Approximate values: calculated results with some random noise added.

Turning to an InAsSb (Sb fraction 0.9375)/InGaSb (In fraction 0.8125) heterostructure (substrate: InAs$_{0.0625}$Sb$_{0.9375}$(001)) (remark: a layer has next to no gap), the approximate HSE06 + SOC hole barrier from InAs$_{0.0625}$Sb$_{0.9375}$ into In$_{0.8125}$Ga$_{0.1875}$Sb amounts to about 0.16 eV.
In this work, the hole barrier from AlSb into InAs$_{0.9375}$Sb$_{0.0625}$ for AlSb/InAs0.9375Sb0.0625 on GaSb(001) at the approximate HSE06 + SOC level is 0.2 eV.
With the approximate HSE06 + SOC functional, the dopant segregation energy referenced to the bulk for P_Si at the a-Ti$_{0.50}$(Si,Ge)0.50/Si$_{0.5}$Ge$_{0.5}$ contact (sample 4, plane 1, site 1, neighbors: 2 Ti, 1 Ge, 3 Si) works out to about -1.0 eV.
Evaluating the electron barrier from ZnTe into CaF$_2$ for a CaF$_2$ (110) [Fm$\bar{3}$m]/ZnTe (110) [F$\bar{4}$3m] junction with approximate r2SCAN+rVV10 with HSE06 band edges gives 3.2 eV.
The predicted metastable charge-state transition level (3−/4−) under the CBM for a pair made of an aluminum dopant on a silicon site and a phosphorus dopant on a silicon site in zircon-type hafnium(IV) silicate (remark: Al_Si–P_Si(-4) has rearranged away from the named sites; some electrons of Al_Si–P_Si(-4) may be the host's own), using approximate HSE, is about 1.41 eV.
The table lists the approximate r2SCAN+rVV10 with HSE06 band edges electron barrier from WS$_2$ into Mo$_{0.5}$W$_{0.5}$S$_2$ for a bilayer with Mo$_{0.5}$W$_{0.5}$S$_2$ on top of WS$_2$ as -0.35 eV.
Approximate HSE puts the E$_b$ (isolated defects minus complex) for neutral defects for Zn on Ga's site next to interstitial H in β-Ga2O3 (C2/m) at 4.0 eV.
Going by approximate HSE, the 3D migration energy barrier E$_m$ for germanium hopping between interstitial positions in zinc-blende gallium monophosphide (2+ charge state) should be 1.8 eV.
